Surrogate-model predictions for possibly hypothetical materials:

Ta3Ga7Ge26 [P2221]
functional: ML-DFT-r2SCAN
12 component of the elastic stiffness tensor in Voigt notation: 48 GPa

orthorhombic O4 S3 Sm4 [No. 38]
functional: ML-DFT-r2SCAN
12 component of the elastic stiffness tensor in Voigt notation: 73 GPa